Neural-network predictions for possibly hypothetical materials (not simulated directly)

- AlSbTeZn [R3m], N_{Te}: ML-DD-RSH-CAM (remark: further charges may be stable) (0/−) thermodynamic transition level above the valence band edge 0.05 eV
- BiAlO3/K0.5Ag0.5NbO3 on Sr0.5Pb0.5HfO3(001): an ML model of a dielectric-dependent hybrid + SOC (remark: this method failed a lab check) valence band offset E_v(BiAlO3) − E_v(K0.5Ag0.5NbO3) 0.18 eV
- Fe3GaO12Y4 [Pmm2], (010) slab, from the bulk band edges: ML-HSE06 hybrid DFT E_vac − E_VBM 6.93 eV
- KTaO3/Ba0.5Pb0.5Hf0.75Ti0.25O3 on YInO3(001): an ML model of a dielectric-dependent hybrid + SOC (remark: this method failed a lab check) valence band offset E_v(KTaO3) − E_v(Ba0.5Pb0.5Hf0.75Ti0.25O3) -0.74 eV
- crystalline Ta3MoC4 on amorphous HfO2 with 7 O/nm² between them: ML-r2SCAN meta-GGA (remark: a learned potential made the glass; this method failed a lab check) effective work function 4.25 eV
- Au [Im-3m], dilute Ga solute: ML-r2SCAN meta-GGA solution enthalpy referenced to the pure solute element -0.25 eV
- amorphous Ti34Pt25Si26Y15 oxide: ML-r2SCAN with HSE06's shift (remark: a learned potential made the glass; this method failed a lab check) predicted Tauc optical gap 4.04 eV
- ordered Mg0.5Zn0.5Bi [I4/mmm]: ML-r2SCAN+rVV10 predicted energy band gap 0.00 eV
- a-Se0.4Ge0.24Ga0.21Te0.15: an ML model of a learned potential mass density (ρ) 4.82 g/cc
- Y2Pt2In [Immm]: ML-r2SCAN meta-GGA free-carrier plasma frequency 4.17 eV
- Pm-3n Nb3Sn(111) on Cmcm AgCuS(010): ML-r2SCAN+rVV10 (remark: this method failed a lab check) work of interfacial separation 2.98 J m⁻²
- YNi3 on 4H-SiC(0001): ML-r2SCAN with HSE06 band edges (remark: this method failed a lab check) n-type Schottky barrier 1.40 eV